formula  space group  theory  bulk modulus [GPa]
MgRh2Ni  I4/mmm  ML-r2SCAN  175
TiNiCl12O2  P2221  ML-r²SCAN+U  9.3
Bi16MgMn7O48  C2/m  ML-r²SCAN+U  124
TlS5  Cmcm  ML-r2SCAN  15.1